NaTiVN3 (Pc) by ML-r2SCAN → predicted VBM–CBM gap 0.00 eV
La2Ni3PtGa4 (P-4m2, #115) by ML-r2SCAN → predicted VBM–CBM gap 0.00 eV
Th6HgB4TeC7 (R3m, #160) by ML-r²SCAN+rVV10 → predicted VBM–CBM gap 0.00 eV
Y3ScSe6 (Pnnm) by ML-r2SCAN → predicted VBM–CBM gap 0.67 eV